* Al4 Bi6 Ca6 O11 Te1 (space group P2<sub>1</sub>2<sub>1</sub>2<sub>1</sub>), calculated at 300 K: ML-r²SCAN isotopically pure κ<sub>ph</sub> 1.79 W/m-K
* As1 Ge2 Si4 (space group P-3m1), temperature: 300: ML-r²SCAN direction-averaged phonon thermal conductivity of the isotopically pure crystal at room temperature from the Boltzmann transport equation with r2SCAN 36 W/m-K
* SrSc2TiS7 (space group Cmcm), at 300 K: ML-r²SCAN isotopically pure κ<sub>ph</sub> 2.29 W/m-K
* Al1 B1 Na2 S4 (space group I-4), temperature: 300: ML-r²SCAN direction-averaged phonon thermal conductivity of the isotopically pure crystal at room temperature from the Boltzmann transport equation with r2SCAN 1.64 W/m-K
* As4 La2 O13 (space group C2/c), calculated at 300 K: ML-r²SCAN isotopically pure κ<sub>ph</sub> 1.83 W/m-K
* Cu1 Hf2 In1 S5 Se2 Sr2 (space group Cmcm), temperature: 300: ML-r²SCAN direction-averaged phonon thermal conductivity of the isotopically pure crystal at room temperature from the Boltzmann transport equation with r2SCAN 1.08 W/m-K
* Al1 B2 P3 (space group Imm2), calculated at 300 K: ML-r²SCAN isotopically pure κ<sub>ph</sub> 132 W/m-K
* As1 La1 O6 Si1 (space group P-6c2), calculated at 300 K: ML-r²SCAN isotopically pure κ<sub>ph</sub> 15.3 W/m-K
* Sr24TaNb15O64 (space group R3m): ML-r²SCAN direction-averaged phonon thermal conductivity of the isotopically pure crystal at room temperature from the Boltzmann transport equation with r2SCAN 1.65 W/m-K
* La2 S3 (space group R-3c): ML-r²SCAN direction-averaged phonon thermal conductivity of the isotopically pure crystal at room temperature from the Boltzmann transport equation with r2SCAN 3.5 W/m-K
* Be16 C1 Ge7 O32 (space group Amm2): ML-r²SCAN direction-averaged phonon thermal conductivity of the isotopically pure crystal at room temperature from the Boltzmann transport equation with r2SCAN 35 W/m-K
* Ca1 Hf2 Mn1 Se6 (space group Pm), calculated at 300 K: ML-r²SCAN+rVV10 isotopically pure κ<sub>ph</sub> 1.53 W/m-K
* Ge4 Ni1 O9 Rb4 Re1 (space group P-1), calculated at 300 K: ML-r²SCAN+U isotopically pure κ<sub>ph</sub> 1.14 W/m-K
* Cs1 Li1 Se1 (space group Cmcm), calculated at 300 K: ML-r²SCAN+rVV10 isotopically pure κ<sub>ph</sub> 1.41 W/m-K
* La1 Lu1 O3 (space group Pnma), calculated at 300 K: ML-r²SCAN+U isotopically pure κ<sub>ph</sub> 2.77 W/m-K
* Gd3 O7 Sb1 (space group Cmcm), calculated at 300 K: ML-r²SCAN+U isotopically pure κ<sub>ph</sub> 2.02 W/m-K